Estimates for ideal, clean interfaces

Task: estimate the estimated r²SCAN+rVV10 result for the cubic ZrRu (110)/trigonal Ta2N (0001) interface.
Answer: work of separation 4.68 J m⁻²

Task: estimate the estimated r²SCAN+rVV10 result for I-42m Ag2BaGeS4(100) on Fm-3m CeO2(111).
Answer: work of separation 0.49 J m⁻²

Q: What does estimated r²SCAN+rVV10 give for a Pb (111) coating on Sr-terminated orthorhombic perovskite-structured SrZrO3 (101) (remark: this method failed a lab check: a work of adhesion's change between two substrates)?
A: The work of separation is 0.58 J m⁻².

Q: What does estimated r²SCAN+rVV10 give for the hexagonal WC (10-10)/tetragonal V8N (100) interface?
A: The work of separation is 6.93 J m⁻².

Q: What does estimated r²SCAN+rVV10 give for the tetragonal CoSn2 (101)/cubic TbZn (110) interface?
A: The work of separation is 2.2 J m⁻².

Task: estimate the estimated r²SCAN+rVV10 result for the orthorhombic Ni2Si (101)/cubic NdCd (111) interface.
Answer: work of separation 2.9 J m⁻²

Q: What does estimated r²SCAN+rVV10 give for Pt(001) on Ni2Si(101) (Co2Si structure) (remark: this method has passed no lab check, and failed one on pairs that react)?
A: The work of separation is 4.49 J m⁻².

Task: estimate the estimated r²SCAN+rVV10 result for the monoclinic Ir4Si5 (001)/rhombohedral PdCoO2 (01-12) interface.
Answer: work of separation 2.88 J m⁻²

Q: What does estimated r²SCAN+rVV10 give for the tetragonal Y2BiO2 (001)/cubic NbIr3 (110) interface?
A: The work of separation is 3.81 J m⁻².

Task: estimate the estimated r²SCAN+rVV10 result for the cubic YMg (100)/tetragonal SrMoO4 (001) interface (remark: this method failed a lab check: work of separation).
Answer: work of separation 3.17 J m⁻²

Task: estimate the estimated r²SCAN+rVV10 result for the cubic Ir3Ge7 (110)/tetragonal ZnSnAs2 (110) interface (remark: this method failed a lab check: work of separation).
Answer: work of separation 1.79 J m⁻²

Q: What does estimated r²SCAN+rVV10 give for a Pd (001) coating on TiSi-terminated Mn5Si3-structured Ti5Si3 (10−11) (remark: this method has passed no lab check, and failed one on pairs that react)?
A: The work of separation is 4.59 J m⁻².

Task: estimate the estimated r²SCAN+rVV10 result for the tetragonal FePt (001)/cubic HoMg (100) interface.
Answer: work of separation 4.02 J m⁻²

Q: What does estimated r²SCAN+rVV10 give for the tetragonal TaMoN (001)/cubic CdTe (100) interface (remark: this method failed a lab check: work of separation)?
A: The work of separation is 0.65 J m⁻².

Q: What does estimated r²SCAN+rVV10 give for the hexagonal MoP (0001)/tetragonal Cu2CdSnS4 (001) interface (remark: this method failed a lab check: work of separation)?
A: The work of separation is 3.27 J m⁻².

Q: What does estimated r²SCAN+rVV10 give for the cubic PrHg (110)/orthorhombic Ni3B (011) interface?
A: The work of separation is 3.37 J m⁻².